{"compound": "Ga2AsSb(001) covered by HfNi2Si2", "method": "ML-r2SCAN", "interfacial energy [J m-2]": 1.1}
{"compound": "a-HfO2 with a Sn3Al metal gate", "method": "ML-r2SCAN", "remark": "a learned potential made the glass", "unrelaxed Wad [J m-2]": 1.2}